| compound | theory | remark | valence offset (film less substrate) [eV] |
|---|---|---|---|
| film of cubic Ge(110) on α-Cr₂O₃(0001) | ML-r2SCAN+rVV10 with HSE06 band edges | - | 2.61 |
| F-43m GaP(110) on Pnma LaBO3(101) | ML-r2SCAN+rVV10 with HSE06 band edges | - | 2.82 |
| P42/mnm MgF2(101) on Pm-3m PbTiO3(100) | ML-r2SCAN+rVV10 with HSE06 band edges | - | -3.55 |
| film of tetragonal SnO(001) on rhombohedral YOF(0001) | ML-r2SCAN+rVV10 with HSE06 band edges | - | 3.15 |
| film of orthorhombic In₄Se₃(010) on cubic InAs(110) | ML-r2SCAN+rVV10 with HSE06 band edges | - | 0.15 |
| Fm-3m PbTe(100) on F-43m CdSe(110) | ML-r2SCAN+rVV10 with HSE06 band edges | - | 0.88 |
| film of cubic SiC₂N₄(111) on cubic SrTiO₃(110) | ML-r2SCAN+rVV10 with HSE06 band edges | - | 0.31 |
| film of cubic KBr(100) on cubic Mg₂Sn(111), lattice match 3 | ML-r2SCAN+rVV10 with HSE06 band edges | - | -4.85 |
| film of orthorhombic Na₂PtO₂(001) on cubic Dy₂O₃(110) | ML-r2SCAN+rVV10 with HSE06 band edges | 4f levels left out | 1.70 |
| film of tetragonal InGaP₂(100) [zincblende (110)] on TiO₂(100) [P4₂/mnm] | ML-r2SCAN+rVV10 with HSE06 band edges | - | 2.48 |
| film of cubic HfO₂(110) on orthorhombic Si₂CN₄(100) | ML-r2SCAN+rVV10 with HSE06 band edges | - | -1.09 |
| film of orthorhombic MgSiN₂(100) on orthorhombic SrCaGe(001), lattice match 2 | ML-r2SCAN+rVV10 with HSE06 band edges | - | -2.69 |
| film of orthorhombic AgCu₂PS₄(010) on tetragonal GeO₂(101) | ML-r2SCAN+rVV10 with HSE06 band edges | - | 2.51 |
| film of cubic ZnS(100) on orthorhombic SrSnO₃(001) | ML-r2SCAN+rVV10 with HSE06 band edges | - | 1.63 |
| film of skutterudite IrAs₃(110) on cubic GaAs(100) | ML-r2SCAN+rVV10 with HSE06 band edges | - | 0.79 |
| film of tetragonal MnF₂(110) on cubic Rb₂S(110) | ML-r2SCAN+rVV10 with HSE06 band edges | - | -1.25 |